Learned estimates of DFT results for known or invented materials:

When Se vacancy hopping in hexagonal Zr₆CuSe₂ (space group P6̄2m) (path: the easiest) is calculated with ML-r²SCAN on a learned potential's paths, the E_mig is 1.78 eV.
When a dilute Au solute in Mn (space group Im-3m) is calculated with ML-DFT (r2SCAN), the heat of solution ΔH_sol from the pure element is -0.13 eV.
When monoclinic Ba₄Ra₂Hf₂SnF₂₄ (space group Cm) is calculated with ML-DFT (r2SCAN) (remark: without LO-TO splitting), the highest phonon wavenumber at q = 0 (without LO–TO splitting) is 573 cm-1.
When Pd(111) on KBr(001) (rock salt structure) is calculated with ML-r²SCAN+rVV10 with HSE06 band edges, the φ_Bn is 2.50 eV.
We ran ML-r²SCAN and r²SCAN+rVV10 on orthorhombic RbCu₂VSe₂S₂ (space group Ama2) and found that its low-frequency dielectric constant is 8.5.
We ran ML-r²SCAN with HSE06 band edges on a S antisite on the Ga site in trigonal La₃Sc₂GaS₉ (space group P3̄1m) (in the growth that favours it most) (remark: further charges may be stable) and found that its ΔH_f (E_F = E_VBM + E_g/2) is 1.47 eV.
When an amorphous SiO₂/HfO₂ stack with a layer of terbium oxide is calculated with ML-DFT (r2SCAN) (remark: a learned potential made the glass; this method failed a lab check; the HfO2 is largely crystalline), the change in threshold voltage is -0.410 V.
We ran ML-DFT (r2SCAN) on rhombohedral ZnZrO₃ (space group R3̄) (at 300 K) and found that its phonon thermal conductivity of the isotopically pure crystal is 4.0 W/m·K.